Neural-network predictions for possibly hypothetical materials (not simulated directly):

Task: estimate the ML-DFT-r2SCAN result for Zn2Cu2SiHg2Te3Se4 [P1].
Answer: high-frequency relative permittivity 10.4